Output of a DFT surrogate for possibly hypothetical materials (not first-principles results):

[ML-r2SCAN+rVV10 with HSE06 band edges] antimonene monolayer contacted by ZrN(100) (remark: this method failed a lab check): electron barrier = 0.52 eV